Machine-learning estimates, not calculations

[ML-estimated r2SCAN+rVV10] Fm-3m Cu (110)/C2/m BaBiO3 (10-1) interface (remark: this method failed a lab check: work of separation): separation work = 2.08 J/m²
[ML-estimated r2SCAN+rVV10] Pbcn W2C (010)/P-3m1 CaI2 (0001) interface (remark: this method failed a lab check: work of separation): separation work = 0.48 J/m²
[ML-estimated r2SCAN+rVV10] I4/mmm WSi2 (001)/Cmcm NiB (111) interface: separation work = 2.9 J/m²
[ML-estimated r2SCAN+rVV10] Pm-3m TmAu(110) on Pm-3n Nb3Te(110): separation work = 3.02 J/m²
[ML-estimated r2SCAN+rVV10] P63/mmc Zr(0001) on P21/m HfSe3(001) (remark: this method failed a lab check: work of separation): separation work = 2.43 J/m²
[ML-estimated r2SCAN+rVV10] Pm-3m AuZn (111)/P6_3/mmc K3Bi (0001) interface (remark: this method failed a lab check: work of separation): separation work = 1.05 J/m²
[ML-estimated r2SCAN+rVV10] Fm-3m SnF3 (100)/Cmcm CaPtO3 (011) interface: separation work = 1.19 J/m²
[ML-estimated r2SCAN+rVV10] Fm-3m Co2FeSi (111)/I4/mcm AgAuF4 (112) interface (remark: this method failed a lab check: work of separation): separation work = 2.95 J/m²